Read every value below as a machine-learned estimate of what the stated method would give, not as a calculation or measurement. Some random noise has been added.

Surrogate HSE06 pair binding energy (neutral charge states, negative if unbound) for the Li-on-Ge substitution and Bi substituting for Ge in adjacent positions in the germanium lattice: about 1.36 eV.
Note that the surrogate r2SCAN energy of segregation (dopant at the optimal interface site minus dopant in the semiconductor) for a substitutional In atom at the interface between PtIn2 and Ge(001) (remark: an idealized interface) is about -0.8 eV.
The surrogate r2SCAN+rVV10 result for the separation energy per unit area (after relaxation, impurity kept on the side that minimizes the energy) of an interface holding a sheet density of 9.0e14 O atoms per cm² between In(101) and N-ended TaN(0001) (tungsten carbide structure) (remark: this method has passed no lab check, and failed one on pairs that react) is about 1.64 J/m².
Q: What is the surrogate r2SCAN+rVV10 relaxed work of separation for Ru(0001) in contact with B-ended aluminium diboride-type VB2(0001) across an interface containing O at an areal density of 11.1 nm^-2 (remark: this method has passed no lab check, and failed one on pairs that react)? A: 0.5 J/m2.
Applied to a single B interstitial immediately neighbouring one Pd atom in an interstitial position in litharge-type SnO, surrogate HSE06 gives the neutral complex binding energy as 1.48 eV.
The surrogate HSE06 number for the interstitial binding energy (relative to the existing neutral cluster and a distant neutral interstitial, positive if bound) of a complex of one vacancy and one Zn on adjoining lattice sites in Ge with a single N interstitial attached is about 3.6 eV.
The surrogate r2SCAN functional places the relaxed separation energy per unit area for the Zn(0001)/LiGaO2(100) (β-NaFeO2 structure) boundary decorated with B at 11.6 atoms per nm² (remark: not checked against measurements) at 1.14 J/m2.
When MgB-ended aluminium diboride-type MgB2(10-14) covered first with O at a dose of 2.9e14 cm^-2 and then with Bi(0001) (remark: this method has passed no lab check, and failed one on pairs that react) is treated with surrogate r2SCAN+rVV10, the relaxed adhesion energy (work per area to split the interface, minimized over which surface keeps the impurity) is about 0.70 J/m2.
For a complex of Au occupying one Ge site and an interstitial Na atom at nearest-neighbour separation in germanium (remark: all defects neutral), the pairwise binding energy expected from surrogate HSE06 is about 1.3 eV.
Our surrogate HSE06 estimate of the pairing energy (isolated neutral defects minus neutral pair, positive if bound) for an extra Pd atom between lattice sites as a nearest neighbour of Na at an interstitial site in Si3N4 (P63/m) is 1.6 eV.
The table lists the surrogate r2SCAN segregation energy (dopant energy at the best interface site minus that inside the semiconductor) for a single Zr interstitial at the junction of Hf and Ge(110) (remark: an idealized interface) as about -2.8 eV.
Within the surrogate r2SCAN+rVV10 approximation, the work of separation (relaxed separated slabs minus the joined interface, per unit area, with the impurity on its preferred side) for the Ir(001)/Ta2O5(110) (B-type pentoxide structure) boundary decorated with Mn at 9.5 atoms per nm² (remark: this method failed a lab check: a work of adhesion's change between two substrates) takes the value about 2.92 J/m2.
Surrogate HSE06 puts the binding energy (neutral pair relative to its separate neutral parts, positive if bound) for Ru at an interstitial site and Pt on the Si sublattice on neighbouring sites in SiGe at 2.0 eV.
In the surrogate r2SCAN+rVV10 description of the Sb(0001)/rock salt-type NaCl(001) interface after the addition of Cl impurities at 1.1e15 cm⁻² (remark: this method failed a lab check: a work of adhesion's change between two substrates), the impurity-modified work of separation is 0.30 J/m2.
Surrogate r2SCAN segregation energy (dopant energy at the best interface site minus that inside the semiconductor) for S at a site normally held by Ge at the interface of Ge(110) with an overlayer of RhSi (remark: an idealized interface): -2.4 eV.
In this work, the segregation energy (dopant energy at the best interface site minus that inside the semiconductor) for the Ti (hcp)/Ge(110) interface with an extra vanadium atom between lattice sites (remark: an idealized interface) at the surrogate r2SCAN level is -3.44 eV.
In surrogate r2SCAN, the work of separation associated with TaN-ended Ta2N(11-21) (ε-Fe2N structure) coated with TiN(001), with a sheet density of 8.8e14 F atoms per cm² at the boundary (remark: not checked against measurements) is about 0.66 J/m².
